ML-DFT-r2SCAN predicts that CaPt4 (R-3m) has an interband ε2 (1.5 eV) of 33.
ML-r²SCAN + SOC gives Si26H6F10I2 (P-1) a valence spin splitting coefficient α of 0.000 eV Å.